Values estimated by a neural network for possibly hypothetical materials

At the ML-r2SCAN shifted to the HSE06 gap with spin–orbit coupling level, Ba2YSbS6 (C2/m, #12) shows a threshold energy for direct absorption of 10 per micrometer of 2.45 eV.